Surrogate-model predictions

| Crystal | Space group | System | Functional | Result |
|---|---|---|---|---|
| zircon (ZrSiO4) | - | (B_Si + Fe_i) complex | ML-estimated HSE06 | pair binding energy ((B_Si-Fe_i)^•• from B_Si′ + Fe_i^•••, isolated defects minus complex) 2.66 eV |
| monoclinic gallium oxide | - | (As_O + Zn_Ga) complex | surrogate HSE06 | pair binding energy ((As_O-Zn_Ga)^•••• from As_O^••••• + Zn_Ga′, isolated defects minus complex) 2.93 eV |
| rutile tin dioxide | P42/mnm, #136 | (F_O + Mg_Sn) complex | surrogate HSE06 | pair binding energy ((F_O-Mg_Sn)^× from F_O^• + Mg_Sn′, isolated defects minus complex) 1.17 eV |
| monoclinic hafnium oxide | - | (F_O + Cr_i) complex | ML-predicted HSE06 | pair binding energy (neutral pair from neutral constituents, isolated defects minus complex) 1.18 eV |
| diamond cubic silicon | - | (Pt_Si + Fe_i) complex | estimated HSE06 | pair binding energy (E_F at midgap, isolated defects minus complex) 0.83 eV |
| calcium fluoride | Fm-3m, #225 | (Na_Ca + Si_Ca) complex | estimated HSE06 | pair binding energy (E_F at the CBM, isolated defects minus complex) -0.45 eV |
| wurtzite aluminum nitride | - | (Y_Al + Li_i) complex | ML-predicted HSE06 | pair binding energy ((Y_Al-Li_i)′ from Y_Al^× + Li_i′, isolated defects minus complex) 0.78 eV |
| h-boron nitride | P63/mmc, #194 | (B_N + Cl_N) complex | ML-estimated HSE06 | pair binding energy ((B_N-Cl_N)′′ from B_N′′ + Cl_N^×, isolated defects minus complex) 1.29 eV |
| zinc-blende AlAs | F-43m | Ag on Al's site next to C on As's site | ML-HSE06 | pair binding energy ((Ag_Al-C_As)′′ from Ag_Al′ + C_As′, isolated defects minus complex) -0.23 eV |
| rhombohedral lanthanum aluminate | R-3c, #167 | (As_Al + Ca_La) complex | ML-HSE06 | pair binding energy (E_F at the VBM, isolated defects minus complex) 0.04 eV |
| diamond (carbon) | - | (V_C + N_i) complex | ML-predicted HSE06 | pair binding energy (E_F at the VBM, isolated defects minus complex) 5.62 eV |
| rutile germanium dioxide | - | (V_Ge + Be_i) complex | ML-estimated HSE06 | pair binding energy (neutral pair from neutral constituents, isolated defects minus complex) 8.04 eV |
| zinc-blende ZnS | - | (Al_Zn + Y_Zn) complex | ML-HSE06 | pair binding energy (neutral pair from neutral constituents, isolated defects minus complex) 0.77 eV |
| alpha-quartz silica | - | (O_Si + O_i) complex | surrogate HSE06 | pair binding energy ((O_Si-O_i)^•• from O_Si^• + O_i^•, isolated defects minus complex) 1.95 eV |
| 2H-WSe2 | P63/mmc | C on Se's site next to Mg on W's site | ML-HSE06 | pair binding energy ((C_Se-Mg_W)^× from C_Se^× + Mg_W^×, isolated defects minus complex) 0.98 eV |
| zinc-blende GaP | F-43m | interstitial Cu next to interstitial K | surrogate HSE06 | pair binding energy (E_F at the CBM, isolated defects minus complex) 0.72 eV |
| bixbyite indium oxide | - | (N_O + C_i) complex | surrogate HSE06 | pair binding energy (neutral pair from neutral constituents, isolated defects minus complex) 2.64 eV |
| HfZrO4 | Pc | K on Hf's site next to a vacancy of Hf, an ordered alloy | surrogate HSE06 | pair binding energy ((K_Hf-V_Hf)^× from K_Hf^× + V_Hf^×, isolated defects minus complex) 2.22 eV |
| zircon-type hafnium silicate | - | (N_O + Zn_Si) complex | estimated HSE06 | pair binding energy ((N_O-Zn_Si)^•••• from N_O^•••• + Zn_Si^×, isolated defects minus complex) 4.32 eV |
| IGZO | P2/m, #10 | (N_O + Nb_In) complex, an ordered alloy | surrogate HSE06 | pair binding energy (E_F at the CBM, isolated defects minus complex) 1.18 eV |
| zinc-blende InP | F-43m | As on In's site next to O on P's site | ML-predicted HSE06 | pair binding energy ((As_In-O_P)′ from As_In^× + O_P^× + e⁻, isolated defects minus complex) 1.22 eV |
| A-lanthanum oxide | - | (Ca_La + N_O) complex | estimated HSE06 | pair binding energy (E_F at midgap, isolated defects minus complex) -0.25 eV |
| zinc-blende gallium arsenide | F-43m, #216 | (Mn_Ga + K_i) complex | surrogate HSE06 | pair binding energy ((Mn_Ga-K_i)^× from Mn_Ga′ + K_i^•, isolated defects minus complex) 0.48 eV |
| wurtzite beryllium oxide | P63mc, #186 | (Br_O + Ge_Be) complex | ML-HSE06 | pair binding energy ((Br_O-Ge_Be)^••• from Br_O^• + Ge_Be^••, isolated defects minus complex) -1.48 eV |
| molybdenite (molybdenum disulfide) | P63/mmc, #194 | (Si_Mo + Cu_i) complex | ML-HSE06 | pair binding energy (E_F at the VBM, isolated defects minus complex) 0.57 eV |
| cuprite (cuprous oxide) | - | (F_O + N_O) complex | surrogate HSE06 | pair binding energy ((F_O-N_O)′′ from F_O′ + N_O′, isolated defects minus complex) -0.38 eV |
| 4H-silicon carbide | - | (Ga_C + Be_i) complex | ML-HSE06 | pair binding energy ((Ga_C-Be_i)^•• from Ga_C^× + Be_i^••, isolated defects minus complex) 0.95 eV |
| wurtzite gallium nitride | P63mc, #186 | (Cu_i + Li_i) complex | ML-estimated HSE06 | pair binding energy (neutral pair from neutral constituents, isolated defects minus complex) 1.09 eV |
| zinc-blende SiGe | F-43m | Pt on Si's site next to interstitial Mn, an ordered alloy | estimated HSE06 | pair binding energy (neutral pair from neutral constituents, isolated defects minus complex) 1.44 eV |
| 2H-tungsten disulfide | - | (B_W + Li_i) complex | ML-HSE06 | pair binding energy ((B_W-Li_i)′ from B_W′′ + Li_i^•, isolated defects minus complex) 1.34 eV |
| β-silicon nitride | - | (La_Si + V_N) complex | surrogate HSE06 | pair binding energy (neutral pair from neutral constituents, isolated defects minus complex) 5 eV |
| wurtzite zinc oxide | P63mc, #186 | (Be_Zn + C_i) complex | surrogate HSE06 | pair binding energy (neutral pair from neutral constituents, isolated defects minus complex) 0.82 eV |